Estimates for ideal, clean interfaces

ZrTe₂(0001) on top of Nb₅Se₄(110) by estimated r²SCAN+rVV10 -> work of separation (WoS) 0.51 J m⁻²
Fm-3m Ag(110) on I-42d AgGaTe2(110) by estimated r²SCAN+rVV10 (remark: this method failed a lab check: work of separation) -> work of separation (WoS) 0.99 J m⁻²
MgAl₂O₄(100) on top of PdS₂(001) by estimated r²SCAN+rVV10 -> work of separation (WoS) 0.51 J m⁻²
LaRh(001) on top of MgAl₂O₄(100) by estimated r²SCAN+rVV10 (remark: this method failed a lab check: work of separation) -> work of separation (WoS) 2.47 J m⁻²
V₂GaC(0001) on top of SiO₂(001) (I-42d) by estimated r²SCAN+rVV10 (remark: this method failed a lab check: work of separation) -> work of separation (WoS) 2.92 J m⁻²
Ti₃AlC₂(0001) on top of GaTe(20-1) by estimated r²SCAN+rVV10 (remark: this method failed a lab check: work of separation) -> work of separation (WoS) 1.71 J m⁻²
YVO₄(110) on top of BaBr₂(101) by estimated r²SCAN+rVV10 -> work of separation (WoS) 0.64 J m⁻²
CrB₄(100) on top of NbPd₃(001) by estimated r²SCAN+rVV10 -> work of separation (WoS) 5.89 J m⁻²
Ru₅Si₃(110) on top of MgI₂(0001) by estimated r²SCAN+rVV10 (remark: this method failed a lab check: work of separation) -> work of separation (WoS) 0.52 J m⁻²
BaAu₂O₄(100) on top of AlN(10-10) by estimated r²SCAN+rVV10 -> work of separation (WoS) 2.9 J m⁻²
Co₂MnSi(110) on top of Pb₂ZrTiO₆(110) [perovskite (100)] by estimated r²SCAN+rVV10 (remark: this method failed a lab check: work of separation) -> work of separation (WoS) 1.44 J m⁻²
Pt₃Si(110) on top of GeSe(100) by estimated r²SCAN+rVV10 (remark: this method failed a lab check: work of separation) -> work of separation (WoS) 1.34 J m⁻²